Source of all values: a machine-learned model estimating the named method's output, not calculations or measurements. Some random noise has been added.

This section concerns a palladium–strontium defect pair (Pd(i)–Sr(Cd)) in cadmium telluride, whose binding energy of the complex for neutral pair from neutral constituents (positive = bound) in surrogate HSE06 hybrid DFT is 0.85 eV.
Note on the scandium interstitial held at the NV complex in diamond cubic Si (Fd-3m, cubic) (remark: all defects neutral): stepwise interstitial binding energy with surrogate HSE06 hybrid DFT is about 4.03 eV.
The entry for the zinc–palladium complex (Zn_Si–Pd_Si) in diamond cubic elemental silicon (Fd-3m) records the surrogate HSE06 hybrid DFT binding energy (neutral defects, positive if bound) as 1.1 eV.
Here the binding energy E_b for neutral defects (positive = bound) for a pair made of a Pd interstitial defect and vanadium replacing Si in zinc-blende GeSi (F-43m, compositionally ordered alloy) is given by surrogate HSE06 hybrid DFT as 1.5 eV.
Q: What is the surrogate r2SCAN meta-GGA bulk-to-interface transfer energy (dopant energy at the best interface site minus that in the semiconductor) for an extra molybdenum atom between lattice sites placed at the NiSi₂ (fluorite type)-on-Ge(111) interface (remark: an idealized interface)? A: -3.9 eV.
Here the segregation energy per atom (most stable interface position minus a position inside the semiconductor) for iron at an interstitial site at the NbN/Si(001) interface (remark: an idealized interface) is given by surrogate r2SCAN meta-GGA as about -1.7 eV.
The surrogate r2SCAN meta-GGA data give the segregation energy (negative when the best interface site is more stable than a site inside the semiconductor) for the TaGe₂ (CrSi2 type)/Ge(111) heterointerface hosting an interstitial copper atom (remark: an idealized interface) as -1.7 eV.
